Calculated results with some random noise added

crystal  space group  case  functional  remark  result
rhombohedral yttrium oxyfluoride  -  H diffusing interstitially, -1 charge state  approximate DFT-r2SCAN  -  3D migration energy barrier E_m 1.76 eV
4H-silicon carbide  P6_3mc  Ge–vacancy complex (Ge_Si–V_C)  approximate DFT-HSE06  -  binding energy of the complex (positive = bound) for Ge_Si^0 + V_C^- -> (Ge_Si-V_C)^- 1.07 eV
cubic yttrium(III) oxide  -  Ca–N complex (Ca_Y–N_O)  approximate DFT-HSE06  -  binding energy of the complex (positive = bound) for Ca_Y^- + N_O^- -> (Ca_Y-N_O)^2- -0.61 eV
diamond-cubic germanium  -  Ta diffusing interstitially, +2 charge state, unpaired electrons: 3  approximate DFT-r2SCAN  -  3D migration energy barrier E_m 1.45 eV
wurtzite AlN  P63mc  Li on Al's site next to Si on Al's site  approximate DFT-HSE06  -  charge-state transition level (0/+) referenced to the VBM 0.35 eV
zinc-blende aluminum arsenide  F-43m  Be–O complex (Be_Al–O_As)  approximate DFT-HSE06  -  binding energy of the complex (positive = bound) for neutral defects 1.69 eV
IGZO  P2/m  Sn–H complex (Sn_Ga–H_i), ordered arrangement of the alloy atoms  approximate DFT-HSE06  -  binding energy of the complex (positive = bound) for neutral defects -0.12 eV
Ti  P63/mmc  B migration by the interstitial mechanism, hcp  approximate DFT-r2SCAN  -  migration barrier in the (0 0 1) plane 1.53 eV
polar orthorhombic hafnium dioxide  -  migration of the S_O–V_O pair, neutral  approximate DFT-HSE06  At the highest saddle the closed shell isn't the lowest electronic state  migration barrier along [1 0 0] 2.89 eV
wurtzite GaN  P63mc  C on Ga's site next to a vacancy of Ga  approximate DFT-HSE06  -  acceptor ionization energy (-/0) 1.61 eV
sapphire (aluminium oxide)  -  Hf–vacancy complex (Hf_Al–V_O)  approximate DFT-HSE06  -  charge-state transition level (2+/3+) under the CBM 5.95 eV
ordered Hf0.5Zr0.5O2  Pc  Ta–H complex (Ta_Hf–H_i), ordered arrangement of the alloy atoms  approximate DFT-HSE06  some electrons of Ta_Hf–H_i(-6) may be the host's own; Ta_Hf–H_i(-6) may not be converged; the host may rearrange around Ta_Hf–H_i(-6); Ta_Hf(-5) may not be converged  binding energy of the complex (positive = bound) for Ta_Hf^5- + H_i^- -> (Ta_Hf-H_i)^6- 0.31 eV
zinc-blende cadmium telluride  -  Na–P complex (Na_Cd–P_Te)  approximate DFT-HSE06  the host may rearrange around Na_Cd–P_Te(+2); the host may rearrange around P_Te(+1)  binding energy of the complex (positive = bound) for Na_Cd^- + P_Te^+ + 2 h⁺ -> (Na_Cd-P_Te)^2+ 0.65 eV
zinc-blende Si0.5Ge0.5  F-43m  F–H complex (F_i–H_i), ordered arrangement of the alloy atoms  approximate DFT-HSE06  F_i can rearrange into a lower defect  binding energy of the complex (positive = bound) for neutral defects 1.96 eV
monoclinic zirconium oxide  -  Ni diffusing interstitially, +2 charge state  approximate DFT-r2SCAN  At the highest saddle the closed shell isn't the lowest electronic state; If the spin changes on the way, to 2 unpaired electrons, the barrier in r2SCAN could be as low as 3.06 eV; If the spin changes on the way, to 2 unpaired electrons, the barrier in HSE06 could be as low as 2.79 eV  migration barrier in the (1 0 0) plane 3.05 eV
carbon  Fd-3m  O–O complex (O_C–O_C)  approximate DFT-HSE06  -  binding energy of the complex (positive = bound) for neutral defects 5.08 eV
zinc-blende gallium(III) phosphide  F-43m  N–H complex (N_P–H_i)  approximate DFT-HSE06  -  binding energy of the complex (positive = bound) for N_P^0 + H_i^+ -> (N_P-H_i)^+ 1.39 eV
c-silicon  -  Sn–C complex (Sn_Si–C_i)  approximate DFT-HSE06  -  binding energy of the complex (positive = bound) for Fermi energy at mid-gap 0.54 eV
CuAu-I ordered In0.5Ga0.5As  P-4m2  S–vacancy complex (S_As–V_Ga), ordered arrangement of the alloy atoms  approximate DFT-HSE06  S_As–v_Ga(0) may not be converged  acceptor ionization energy (-/0) -0.06 eV
romarchite (stannous oxide)  -  N–vacancy complex (N_O–V_Sn)  approximate DFT-HSE06  -  binding energy of the complex (positive = bound) for N_O^- + V_Sn^2- + 2 h⁺ -> (N_O-V_Sn)^- -0.78 eV
monoclinic gallia  -  S–Si complex (S_O–Si_Ga)  approximate DFT-HSE06  -  binding energy of the complex (positive = bound) for S_O^2+ + Si_Ga^+ -> (S_O-Si_Ga)^3+ -1.24 eV
anatase titania  I4_1/amd  Mg–N complex (Mg_Ti–N_O)  approximate DFT-HSE06  -  binding energy of the complex (positive = bound) for Mg_Ti^2- + N_O^- -> (Mg_Ti-N_O)^3- -0.6 eV
cubic Sc2O3  Ia-3  Si on Sc's site next to Si on Sc's site  approximate DFT-HSE06  -  binding energy of the complex (positive = bound) for Si_Sc^- + Si_Sc^+ -> (Si_Sc-Si_Sc)^0 0.87 eV
zinc-blende ZnTe  -  Si diffusing interstitially, +2 charge state  approximate DFT-r2SCAN  -  3D migration energy barrier E_m 1.03 eV